Estimates, from a fitted model

# ML-estimated band gap [eV]; ML-estimated bulk modulus B [GPa]
CsYO2 = 4.78 85
K2ZrAg3PdF11 = 2.76 47.6
MnZr2(SN)2 = 1.92 121
RbNbP2O8 = 3.89 26.3
NaBiPd2O4 [P4/nmm] = 1.23 89
RuS1.6Te0.4 = 1.18 167
SrLiSbS4 = 2.45 30.9
K3SbO4 = 3.66 42.3
Ti0.95Zr0.05Se2 [P-3m1] = 0.06 38.4
MnSb2Se2S2 [C2/m] = 0.80 27.2
GeS0.67Se0.33 = 1.44 38.6
Al1.92La0.08Si2O7 = 8.21 159
NiC2(BrO)2 = 2.66 14.8
ZnGeP0.08N1.92 = 2.99 178
Sn2ZnS3 = 1.55 33.8
CsSn3HgI3Br12 = 2.37 10.9
NdYSTeO = 1.90 68
Al2Se2O7 = 5.40 48.0
ZnHg6.65Cd0.35S8 = 1.24 59
Ag4Mg(SiSe3)2 = 1.98 48.7
NaVMgO4 = 3.49 83
InCr(CuTe2)2 = 0.68 43.7
SrFeIn2S5 = 1.34 50.0
CsGdCl4 [P-1] = 5.86 21.7